Machine-learning estimates, not calculations

Sn(100) on LaB6(111) (calcium hexaboride structure)
functional: estimated r2SCAN+rVV10
remark: this method has passed no lab check, and failed one on pairs that react
work of interfacial separation per unit area: 0.93 J/m^2

tetragonal Sr2Nb5O9(001) deposited on cubic LuMg(100)
functional: estimated r2SCAN+rVV10
interface separation energy: 2.42 J/m^2

tetragonal Zr3Te(110) deposited on cubic SrMg(100)
functional: estimated r2SCAN+rVV10
interface separation energy: 2.13 J/m^2

tetragonal CuAlS2(110) deposited on rhombohedral KHoS2(10-11)
functional: estimated r2SCAN+rVV10
interface separation energy: 0.48 J/m^2

tetragonal NbRu(101) deposited on hexagonal Ti(10-11)
functional: estimated r2SCAN+rVV10
interface separation energy: 4.63 J/m^2

I4/mmm Pt2Si(101) on Cmcm TiSi2(010)
functional: estimated r2SCAN+rVV10
interface separation energy: 3.41 J/m^2

Be(0001)/Ti-terminated Ti2AlN(0001)
functional: estimated r2SCAN+rVV10
remark: this method has passed no lab check, and failed one on pairs that react
work of interfacial separation per unit area: 4.61 J/m^2

cubic YSe(100) deposited on orthorhombic Y3Ge4(001)
functional: estimated r2SCAN+rVV10
interface separation energy: 1.19 J/m^2

cubic Co(110) deposited on orthorhombic ZrPtGe(100)
functional: estimated r2SCAN+rVV10
interface separation energy: 4.36 J/m^2

hexagonal NbB2(11-20) deposited on cubic Pt(111)
functional: estimated r2SCAN+rVV10
interface separation energy: 4.87 J/m^2

Fd-3m MgCu2(111) on I-42m Cu2ZnSiTe4(001)
functional: estimated r2SCAN+rVV10
remark: this method failed a lab check: work of separation
interface separation energy: 1.34 J/m^2

I4/mcm Hf2Si(001) on Fm-3m PtSn2(110)
functional: estimated r2SCAN+rVV10
interface separation energy: 3.03 J/m^2

cubic Co(100) deposited on monoclinic InTaO4(010)
functional: estimated r2SCAN+rVV10
remark: this method failed a lab check: work of separation
interface separation energy: 1.67 J/m^2

monoclinic Ag2SiS3(10-1) deposited on hexagonal BN(0001)
functional: estimated r2SCAN+rVV10
interface separation energy: 0.24 J/m^2

cubic ZrN(100) deposited on cubic MgAg(110)
functional: estimated r2SCAN+rVV10
interface separation energy: 1.63 J/m^2

cubic Ti2C(100) deposited on trigonal SnS2(0001)
functional: estimated r2SCAN+rVV10
remark: this method failed a lab check: work of separation
interface separation energy: 3.35 J/m^2

P4/mmm MnAl(201) on Pnma Ni2Si(101)
functional: estimated r2SCAN+rVV10
interface separation energy: 3.68 J/m^2

cubic Pb(110) deposited on hexagonal Ru(0001)
functional: estimated r2SCAN+rVV10
interface separation energy: 2.5 J/m^2

cubic ZrB12(110) deposited on tetragonal TlAlF4(001)
functional: estimated r2SCAN+rVV10
remark: this method failed a lab check: work of separation
interface separation energy: 0.58 J/m^2

cubic Co2MnGe(110) deposited on monoclinic Pt3Si(10-1)
functional: estimated r2SCAN+rVV10
interface separation energy: 3.44 J/m^2

cubic TbMg(110) deposited on rhombohedral TlBiTe2(10-14)
functional: estimated r2SCAN+rVV10
remark: this method failed a lab check: work of separation
interface separation energy: 1.74 J/m^2

cubic Pd13Te3(100) deposited on orthorhombic TiB(001)
functional: estimated r2SCAN+rVV10
interface separation energy: 4.45 J/m^2

cubic TbHg(110) deposited on cubic Rh(111)
functional: estimated r2SCAN+rVV10
interface separation energy: 3.73 J/m^2

cubic TiW(111) [bcc (111)] deposited on cubic LuMg(111)
functional: estimated r2SCAN+rVV10
interface separation energy: 3.48 J/m^2